{"compound": "As₂S₃", "space_group": "P3₁, #144", "method": "ML-r2SCAN+rVV10", "electron band mass [mₑ]": 0.98}
{"compound": "MgSi₄C₃N₂", "space_group": "I4̄m2, #119", "method": "ML-r2SCAN+rVV10", "modulus of rigidity [GPa]": 155}